Machine-learning estimates, not calculations

[surrogate r2SCAN+rVV10] Fm-3m Co2FeAl(111) on I222 Ag2BaSnS4(100) (remark: this method failed a lab check: work of separation): work of separation = 2.37 J/m²
[surrogate r2SCAN+rVV10] I4/mmm Hf3Te2(001) on P-31c Ti3O(10-11): work of separation = 1.63 J/m²
[surrogate r2SCAN+rVV10] P63/mmc Nb4AlC3(0001) on Pnma YScO3(100) (remark: this method failed a lab check: work of separation): work of separation = 2.13 J/m²
[surrogate r2SCAN+rVV10] film of cubic ScPt₃ (110) on B2 YAg (110): work of separation = 4.21 J/m²
[surrogate r2SCAN+rVV10] film of hexagonal ScTe (101̄0) on cubic CdS (111)A (remark: this method failed a lab check: work of separation): work of separation = 0.67 J/m²
[surrogate r2SCAN+rVV10] film of cubic AuZn (110) on orthorhombic AuSn₄ (010): work of separation = 1.24 J/m²
[surrogate r2SCAN+rVV10] film of cubic InAs (100) on cubic ZnFe₂O₄ (100): work of separation = 2.1 J/m²
[surrogate r2SCAN+rVV10] film of monoclinic SrAl₄O₇ (100) on trigonal SrMg₂N₂ (101̄1): work of separation = 0.87 J/m²
[surrogate r2SCAN+rVV10] film of orthorhombic W₂C (101) on C15 PrMg₂ (111): work of separation = 3.51 J/m²
[surrogate r2SCAN+rVV10] film of kagome CoSn (101̄0) on orthorhombic Ru₂Si (001): work of separation = 4.49 J/m²
[surrogate r2SCAN+rVV10] Fd-3m ZrW2(110) on Fddd BaAu2P4(001) (remark: this method failed a lab check: work of separation): work of separation = 3.94 J/m²
[surrogate r2SCAN+rVV10] film of tetragonal Sn (100) on Heusler Co₂FeGa (100): work of separation = 2.92 J/m²
[surrogate r2SCAN+rVV10] Ni (001) on InTaO₄ (1̄11) (remark: this method failed a lab check: a work of adhesion's change between two substrates): work of separation = 1.82 J/m²
[surrogate r2SCAN+rVV10] film of orthorhombic CaTi₂O₄ (010) on cubic YbHg (110): work of separation = 1.93 J/m²
[surrogate r2SCAN+rVV10] film of cubic CoSi (100) on hexagonal GaN (101̄0) (remark: this method failed a lab check: work of separation): work of separation = 2.07 J/m²
[surrogate r2SCAN+rVV10] film of cubic LaPb₃ (110) on tetragonal CdSnAs₂ (110) (remark: this method failed a lab check: work of separation): work of separation = 1.14 J/m²